{"formula": "I4/mmm Gd2BiO2(001) on Fm-3m SnTe(100)", "xc": "ML-r²SCAN+rVV10", "remark": "this method failed a lab check", "interfacial work of separation [J/m2]": 1.8}
{"formula": "NiTbGe", "sg": "I4₁md", "xc": "ML-DFT-r2SCAN", "incompressibility [GPa]": 112}
{"formula": "Cu6Zn8Ga", "sg": "R-3", "xc": "ML-DFT-r2SCAN", "predicted Eg [eV]": 0.0}
{"formula": "Au2YAl", "sg": "Fm-3m", "case": "Au migration by the interstitial mechanism, path: the easiest", "xc": "ML-r²SCAN on a learned potential's paths", "migration barrier [eV]": 0.1}
{"formula": "iron-cobalt-niobium-titanium glass (62 at.% Fe, 19 at.% Co, 15 at.% Nb and 4 at.% Ti)", "xc": "ML-DFT-r2SCAN", "remark": "a learned potential made the glass", "gravimetric density [g/cm³]": 8.0}
{"formula": "Ga₂Te₃", "sg": "I4₁/amd", "case": "point defect Nd_Ga", "xc": "ML-DD-RSH-CAM", "remark": "further charges may be stable; 4f levels left out", "(+/0) thermodynamic transition level above the valence band edge [eV]": 0.2}
{"formula": "CdMgCa₂H₄Cl₄O₄", "sg": "C2/m", "xc": "ML-r²SCAN+rVV10", "enthalpy of formation [eV/atom]": -2.0}
{"formula": "Ge₂N₃H", "sg": "P6₃/m", "xc": "ML-DFT-r2SCAN", "enthalpy of formation [eV/atom]": -0.2}
{"formula": "Sc₃CuO₅", "sg": "P1̄", "case": "(001) face, from the bulk band edges", "xc": "ML-DFT-r2SCAN", "VBM depth below vacuum [eV]": 5.1}
{"formula": "RuBa₃H₆O", "sg": "P4/mbm", "xc": "ML-r²SCAN0", "predicted Eg [eV]": 4.1}
{"formula": "Gd₂La₂Si₂O₇Se₃", "sg": "I4₁/amd", "xc": "ML-DFT-r2SCAN", "incompressibility [GPa]": 103}
{"formula": "GaY₃S₆", "sg": "R3", "xc": "ML-evGW0", "predicted Eg [eV]": 3.0}